CaSrAg2S2F2 (P4mm), F vacancy / ML-DD-RSH-CAM (remark: further charges may be stable) / donor level (1+/0) above E$_{v}$: 2.85 eV
NaCo8Cu7O16 (R32), F on O's site / ML-HSE (remark: further charges may be stable) / donor level (1+/0) above E$_{v}$: 1.48 eV
Sr$_{3}$Au$_{2}$S$_{6}$ (C2/c, no. 15), Au antisite on the S site / ML-HSE (remark: further charges may be stable) / donor level (1+/0) above E$_{v}$: 1.06 eV
AgZn2GaSe4 (I-42m), Al on Zn's site / ML-DD-RSH-CAM (remark: further charges may be stable) / donor level (1+/0) above E$_{v}$: 2.38 eV
ZnP2S6 (C2/c), As on S's site / ML-HSE (remark: further charges may be stable) / donor level (1+/0) above E$_{v}$: 0.63 eV
BaIn2O4 (P21/m), Ni on In's site / ML-r2SCAN with HSE06 band edges (remark: further charges may be stable) / donor level (1+/0) above E$_{v}$: 1.42 eV
Al$_{2}$Si$_{2}$O$_{7}$ (C2/m, no. 12), interstitial O / ML-r2SCAN with HSE06 band edges (remark: further charges may be stable) / donor level (1+/0) above E$_{v}$: 1.50 eV
BiAsSe$_{3}$ (R$\bar{3}$, no. 148), interstitial Se / ML-DD-RSH-CAM (remark: further charges may be stable) / donor level (1+/0) above E$_{v}$: 0.34 eV
Be2Si2As3P (C2), Si vacancy / ML-HSE (remark: further charges may be stable) / donor level (1+/0) above E$_{v}$: 0.53 eV
ZnIn2O4 (Fd-3m), P on O's site / ML-HSE (remark: further charges may be stable) / donor level (1+/0) above E$_{v}$: 2.17 eV
ordered Ge$_{0.25}$Si$_{0.75}$O$_{2}$ (P3$_{2}$21, no. 154), Al incorporated on the Ge sublattice / ML-HSE (remark: further charges may be stable) / donor level (1+/0) above E$_{v}$: 0.21 eV
Sr$_{6}$ScAl(BO$_{3}$)$_{6}$ (R$\bar{3}$, no. 148), Zn incorporated on the O sublattice / ML-HSE (remark: further charges may be stable) / donor level (1+/0) above E$_{v}$: 4.06 eV
Na$_{2}$S (Fm$\bar{3}$m, no. 225), Cr incorporated on the Na sublattice / ML-r2SCAN with HSE06 band edges (remark: further charges may be stable) / donor level (1+/0) above E$_{v}$: 2.58 eV
Na$_{2}$PtH$_{6}$ (Fm$\bar{3}$m, no. 225), Ca incorporated on the Na sublattice / ML-HSE (remark: further charges may be stable) / donor level (1+/0) above E$_{v}$: 4.55 eV
La2SrTiO6 (P21/c), O vacancy / ML-DD-RSH-CAM (remark: further charges may be stable) / donor level (1+/0) above E$_{v}$: 5.01 eV
ordered Cd$_{0.5}$Zn$_{0.5}$S (P$\bar{4}$m2, no. 115), Mn incorporated on the Zn sublattice / ML-r2SCAN with HSE06 band edges (remark: further charges may be stable) / donor level (1+/0) above E$_{v}$: 0.19 eV
SrTh(AsO4)2 (P-1), Th on Sr's site / ML-r2SCAN with HSE06 band edges (remark: further charges may be stable) / donor level (1+/0) above E$_{v}$: 3.88 eV
YLuTe$_{3}$ (C2/m, no. 12), Zr incorporated on the Y sublattice / ML-HSE (remark: further charges may be stable) / donor level (1+/0) above E$_{v}$: 0.80 eV
TlAsF4 (Pnma), F vacancy / ML-r2SCAN with HSE06 band edges (remark: further charges may be stable) / donor level (1+/0) above E$_{v}$: 3.04 eV
Sc4SeS5 (C2/m), I on Se's site / ML-DD-RSH-CAM (remark: further charges may be stable) / donor level (1+/0) above E$_{v}$: 1.25 eV
SrSe (F-43m), interstitial Se / ML-HSE (remark: further charges may be stable) / donor level (1+/0) above E$_{v}$: 0.50 eV
ZnGeO$_{3}$ (R$\bar{3}$, no. 148), I incorporated on the O sublattice / ML-r2SCAN with HSE06 band edges (remark: further charges may be stable) / donor level (1+/0) above E$_{v}$: 4.20 eV
Ba$_{3}$(AsO$_{4}$)$_{2}$ (R$\bar{3}$m, no. 166), Te incorporated on the As sublattice / ML-DD-RSH-CAM (remark: further charges may be stable) / donor level (1+/0) above E$_{v}$: 5.51 eV
K$_{4}$Rb$_{2}$MoP$_{4}$ (P6$_{3}$mc, no. 186), Se incorporated on the P sublattice / ML-HSE (remark: further charges may be stable) / donor level (1+/0) above E$_{v}$: 1.07 eV